Task: estimate the ML-r2SCAN meta-GGA result for Ni₃B on a β-Ga₂O₃(001) substrate.
Answer: specific interface energy γi 1.92 J/m²

Task: estimate the ML-r2SCAN+rVV10 result for ZnSnAsP (001) (I2₁2₁2₁).
Answer: ionization potential 5.23 eV

Q: What does ML-r2SCAN with hybrid band edges give for a-Er₀.₇Hf₀.₃O₁.₆₅/InGaSb₂ (remark: a learned potential made the glass; this method failed a lab check; 4f levels left out)?
A: The electron barrier height is 2.88 eV.

Task: estimate the ML-r2SCAN+rVV10 result for BaCd₂F₆ (barium cadmium fluoride) (Pbcn).
Answer: shear modulus μ 20.7 GPa

Task: estimate the ML-r2SCAN meta-GGA result for Y₃MgO (yttrium magnesium oxide) (Pnma).
Answer: ΔHf -1.29 eV atom⁻¹

Q: What does ML-r2SCAN meta-GGA give for KS₂AtO₈ (C2/m)?
A: The mh is 7.2 m_0.

Q: What does ML-r2SCAN meta-GGA give for the (104) face of SmRh₂Zn₂ intermetallic (P4/nmm)?
A: The E_vac − EF is 4.05 eV.

Q: What does ML-r2SCAN meta-GGA give for RbBe₂RhF₈ (rubidium beryllium rhodium fluoride) (C2/m)?
A: The estimated Eg is 2.18 eV.